# Approximate values from a learned model for possibly hypothetical materials

formula & symmetry & method & remark & result \\
\hline
SrZnAl$_2$S$_5$ & Pna2$_1$ & ML-r2SCAN+rVV10 & without LO-TO splitting & highest-frequency Γ mode without LO–TO splitting 528 cm-1 \\
W5O13 & I213 & ML-r2SCAN+U+rVV10 & - & bulk modulus B 98 GPa \\